According to ML-DFT-r2SCAN, CoPt deposited on amorphous HfO₂ (remark: a learned potential made the glass) has a unrelaxed work of separation of 1.8 J/m².
At the ML-DFT-r2SCAN level, CuNi on amorphous ZrO2 (remark: a learned potential made the glass) shows a unrelaxed work of separation of 1.5 J/m².
At the ML-DFT-r2SCAN level, Os3Ir on amorphous HfSiO4 (remark: a learned potential made the glass) shows a unrelaxed work of separation of 1.1 J/m².
According to ML-DFT-r2SCAN, Cu deposited on amorphous HfSiO₄ (remark: a learned potential made the glass) has a unrelaxed work of separation of 0.7 J/m².
According to ML-DFT-r2SCAN, Ir₃Ba deposited on amorphous Al₂O₃, interfacial oxygen 2 nm⁻² (remark: a learned potential made the glass) has a unrelaxed work of separation of 1.6 J/m².
At the ML-DFT-r2SCAN level, SbHf deposited on amorphous HfO₂ (remark: a learned potential made the glass) shows a unrelaxed work of separation of 1.7 J/m².
According to ML-DFT-r2SCAN, Ag₃Zr deposited on amorphous HfO₂ (remark: a learned potential made the glass) has a unrelaxed work of separation of 1.5 J/m².
At the ML-DFT-r2SCAN level, Pb₃Y deposited on amorphous SiO₂ (remark: a learned potential made the glass) shows a unrelaxed work of separation of 0.2 J/m².
According to ML-DFT-r2SCAN, largely disordered AgAl deposited on amorphous HfSiO₄, interfacial oxygen 7 nm⁻² (remark: a learned potential made the glass) has a unrelaxed work of separation of 2.9 J/m².
At the ML-DFT-r2SCAN level, Ir3W on amorphous HfO2 (remark: a learned potential made the glass) shows a unrelaxed work of separation of 2.2 J/m².
At the ML-DFT-r2SCAN level, crystalline NbTaN₂ deposited on amorphous HfO₂ (remark: a learned potential made the glass) shows a unrelaxed work of separation of 1.5 J/m².
At the ML-DFT-r2SCAN level, crystalline Re deposited on amorphous HfO₂, interfacial oxygen 4.5 nm⁻² (remark: a learned potential made the glass) shows a unrelaxed work of separation of 2.0 J/m².